formula & symmetry & system & theory & energy required to interchange two atoms on nearby lattice sites [eV] \\
\hline
Ba3Ru2S7 & I4/mmm & Ru and Ba on each other's sites, charge: 0 & ML-r2SCAN meta-GGA & 4.64 \\
Tm2Ru3Ge5 & Ibam, No. 72 & Ru/Tm site exchange, charge: 0 & ML-r2SCAN meta-GGA & 3.90 \\
La4MgRu & F-43m, No. 216 & La/Mg site exchange, charge: 0 & ML-r2SCAN meta-GGA & 0.73 \\
Ba3Te2O & Pbam & Ba and Te on each other's sites, charge: 0 & ML-r2SCAN+rVV10 & 7.07 \\
NbV3InSn3Ir6Pt2 & I4/mmm, No. 139 & Sn/V site exchange, charge: 0 & ML-r2SCAN meta-GGA & 1.21 \\
Sn3CZn2 & Immm & C and Zn on each other's sites, charge: 0 & ML-r2SCAN meta-GGA & 2.72 \\
Ti2AlN & R3m, No. 160 & Al/Ti site exchange, charge: 0 & ML-r2SCAN meta-GGA & 2.64 \\
Sr3Sn12PbS16 & C2, No. 5 & Pb/Sn site exchange, charge: 0 & ML-r2SCAN+rVV10 & -0.22 \\
Au3Ge & Pnma & Au and Ge on each other's sites, charge: 0 & ML-r2SCAN meta-GGA & 0.45 \\
Ba26ZnSn2Au4 & P6222 & Zn and Sn on each other's sites, charge: 0 & ML-r2SCAN meta-GGA & 0.18 \\
Au4Al & P2_13, No. 198 & Al/Au site exchange, charge: 0 & ML-r2SCAN meta-GGA & 0.77 \\
NbNiP & Pnma & Ni and Nb on each other's sites, charge: 0 & ML-r2SCAN meta-GGA & 3.02 \\
SrFe8Sb2Pd6Au3 & Pmmm, No. 47 & Pd/Sb site exchange, charge: 0 & ML-r2SCAN meta-GGA & 0.64 \\
L10 TaIr & - & Ir/Ta site exchange, charge: 0 & ML-r2SCAN meta-GGA & 1.56 \\
La2Pd4In5 & Fmmm & Pd and La on each other's sites, charge: 0 & ML-r2SCAN meta-GGA & 2.48 \\
Sc3Ga5O12 & Ia-3d, No. 230 & Ga/Sc site exchange, charge: 0 & ML-r2SCAN meta-GGA & 1.97 \\
Li2MnNbPO8 & P-1, No. 2 & Nb/P site exchange, charge: 0 & ML-r2SCAN meta-GGA & 1.72 \\
CaPd3Be2 & P6/mmm, No. 191 & Be/Pd site exchange, charge: 0 & ML-r2SCAN meta-GGA & 1.54 \\
Hf2Ti4Mn5AgPt & Cmmm, No. 65 & Mn/Hf site exchange, charge: 0 & ML-r2SCAN meta-GGA & 0.99 \\
ZnPtTeO6 & P4_2nm, No. 102 & Pt/Zn site exchange, charge: 0 & ML-r2SCAN meta-GGA & 1.28 \\
Pd3Au2Al2 & C2/m, No. 12 & Pd/Au site exchange, charge: 0 & ML-r2SCAN meta-GGA & 0.22 \\
IrSbSe & P2_13, No. 198 & Ir/Sb site exchange, charge: 0 & ML-r2SCAN meta-GGA & 5.29 \\
SrZn2Sn2 & P1, No. 1 & Sn/Zn site exchange, charge: 0 & ML-r2SCAN meta-GGA & 0.58 \\
barium metagermanate (BaGeO3) & Cc, No. 9 & Ge/Ba site exchange, charge: 0 & ML-r2SCAN meta-GGA & 4.75 \\
YCoAs & Pnma, No. 62 & Co/As site exchange, charge: 0 & ML-r2SCAN meta-GGA & 2.83 \\
Al2AsN & I-42d & As and Al on each other's sites, charge: 0 & ML-r2SCAN meta-GGA & 4.72 \\
Ni2MnSi & Fm-3m & Mn and Si on each other's sites, charge: 0 & ML-r2SCAN meta-GGA & 0.82 \\
Zr4SbPt4Se7 & Cmmm, No. 65 & Sb/Se site exchange, charge: 0 & ML-r2SCAN meta-GGA & 0.86 \\
WFeP2 & P6_3/mmc, No. 194 & Fe/W site exchange, charge: 0 & ML-r2SCAN meta-GGA & 2.26 \\
Sc5P2 & C2/c, No. 15 & Sc/P site exchange, charge: 0 & ML-r2SCAN meta-GGA & 3.79 \\
Ca3Ni20B6 & Fm-3m, No. 225 & Ca/Ni site exchange, charge: 0 & ML-r2SCAN meta-GGA & 2.59 \\
Hf5GaSn3 & P6_3/mcm, No. 193 & Ga/Sn site exchange, charge: 0 & ML-r2SCAN meta-GGA & 0.89 \\